Neural-network predictions for real and hypothetical materials.

With ML-r2SCAN+rVV10 with HSE06 band edges, we obtain for an I4₁/amd YPO₄(100)/I4̄2d AgGaSe₂(101) junction a band offset VBM(YPO₄) − VBM(AgGaSe₂) of -3.32 eV.
Calculations on a Pm3̄m BaZrO₃(110)/Fm3̄m NaCl(110) junction with ML-r2SCAN+rVV10 with HSE06 band edges yield a band offset VBM(BaZrO₃) − VBM(NaCl) of 1.23 eV.
Calculations on an Immm Na₂PtO₂(011)/P31c Ge₃N₄(101̄0) junction with ML-r2SCAN+rVV10 with HSE06 band edges yield a band offset VBM(Na₂PtO₂) − VBM(Ge₃N₄) of 0.30 eV.
Calculations on a Pnma Sr₃SiO(100)/Fm3̄m Rb₂SnCl₆(100) junction with ML-r2SCAN+rVV10 with HSE06 band edges yield a band offset VBM(Sr₃SiO) − VBM(Rb₂SnCl₆) of 3.54 eV.
Calculations on Pnnm RuP2(101) on Fd-3m Si(110), fit 4 with ML-r2SCAN+rVV10 with HSE06 band edges yield a band offset VBM(RuP₂) − VBM(Si) of -0.21 eV.
With ML-r2SCAN+rVV10 with HSE06 band edges, we obtain for an I4₁/a SrMoO₄(001)/Pm3̄m SrTiO₃(100) junction a band offset VBM(SrMoO₄) − VBM(SrTiO₃) of -1.65 eV.
With ML-r2SCAN+rVV10 with HSE06 band edges, we obtain for a Fm3̄m LiCl(100)/Fm3̄m HfO₂(110) junction a band offset VBM(LiCl) − VBM(HfO₂) of -0.60 eV.
Calculations on a P4₂/mnm CoF₂(100)/P4̄2₁m BaSe₃(100) junction with ML-r2SCAN+rVV10 with HSE06 band edges yield a band offset VBM(CoF₂) − VBM(BaSe₃) of -1.44 eV.
Calculations on a P4̄m2 AlGaAs₂(112) [zincblende (110)]/F4̄3m AlP(110) junction, lattice match 2 with ML-r2SCAN+rVV10 with HSE06 band edges yield a band offset VBM(AlGaAs₂) − VBM(AlP) of 0.93 eV.
With ML-r2SCAN+rVV10 with HSE06 band edges, we obtain for a Fm3̄m MnS(100)/Cmcm La₃TaO₇(001) junction a band offset VBM(MnS) − VBM(La₃TaO₇) of 2.12 eV.
With ML-r2SCAN+rVV10 with HSE06 band edges, we obtain for an I222 Ag₂BaSnSe₄(100)/Pnna GeAsSe(001) junction a band offset VBM(Ag₂BaSnSe₄) − VBM(GeAsSe) of 1.28 eV.
With ML-r2SCAN+rVV10 with HSE06 band edges, we obtain for a F4̄3m ScNiSb(100)/F4̄3m CdTe(110) junction a band offset VBM(ScNiSb) − VBM(CdTe) of 1.29 eV.
With ML-r2SCAN+rVV10 with HSE06 band edges, we obtain for a Pa3̄ MgTe₂(100)/F4̄3m GaAs(100) junction, lattice match 2 a band offset VBM(MgTe₂) − VBM(GaAs) of -0.21 eV.
With ML-r2SCAN+rVV10 with HSE06 band edges, we obtain for a F4̄3m CdSe(100)/Pna2₁ ZnGeN₂(010) junction a band offset VBM(CdSe) − VBM(ZnGeN₂) of 0.63 eV.
With ML-r2SCAN+rVV10 with HSE06 band edges, we obtain for F-43m ZnTe(110) on Fm-3m SrCl2(110) a band offset VBM(ZnTe) − VBM(SrCl₂) of 3.08 eV.
Calculations on C2/c ZrMo2O8(001) on Pnma LaYO3(001) with ML-r2SCAN+rVV10 with HSE06 band edges yield a band offset VBM(ZrMo₂O₈) − VBM(LaYO₃) of -1.26 eV.
Calculations on a R3̄m Sb₂Te₃(0001)/6H SiC(0001)B junction with ML-r2SCAN+rVV10 with HSE06 band edges yield a band offset VBM(Sb₂Te₃) − VBM(SiC) of 0.95 eV.
With ML-r2SCAN+rVV10 with HSE06 band edges, we obtain for a P3₁21 GaPO₄(0001)/R3̄m RbDyO₂(101̄4) junction, lattice match 2 (remark: 4f levels left out) a band offset VBM(GaPO₄) − VBM(RbDyO₂) of -2.11 eV.
With ML-r2SCAN+rVV10 with HSE06 band edges, we obtain for P21/c Pb2O3(10-1) on I-42d CuBSe2(110) a band offset VBM(Pb₂O₃) − VBM(CuBSe₂) of -1.21 eV.
With ML-r2SCAN+rVV10 with HSE06 band edges, we obtain for Fm-3m RbCl(110) on Pm-3m BaSnO3(110) a band offset VBM(RbCl) − VBM(BaSnO₃) of -0.85 eV.
Calculations on a Fm3̄m CaSe(100)/Fm3̄m CdO(100) junction with ML-r2SCAN+rVV10 with HSE06 band edges yield a band offset VBM(CaSe) − VBM(CdO) of 0.93 eV.
With ML-r2SCAN+rVV10 with HSE06 band edges, we obtain for P213 RuSi(110) on Pna21 ZnGeN2(010) a band offset VBM(RuSi) − VBM(ZnGeN₂) of 2.09 eV.
Calculations on a Pm3̄m BaSnO₃(110)/R3̄ MgPdF₆(011̄2) junction with ML-r2SCAN+rVV10 with HSE06 band edges yield a band offset VBM(BaSnO₃) − VBM(MgPdF₆) of 2.20 eV.
Calculations on P42/mnm MgF2(110) on P43212 ZnP2(001) with ML-r2SCAN+rVV10 with HSE06 band edges yield a band offset VBM(MgF₂) − VBM(ZnP₂) of -5.99 eV.